Q: What does ML-r2SCAN with HSE06's shift give for glassy GaSeS (atomic ratio Ga:Se:S = 11:83:6) (remark: a learned potential made the glass; this method failed a lab check)?
A: The predicted Tauc gap is 1.36 eV.

Q: What does ML-r2SCAN+rVV10 give for TlAgBi2Se4 (R-3m)?
A: The hole mass is 0.32 m_e.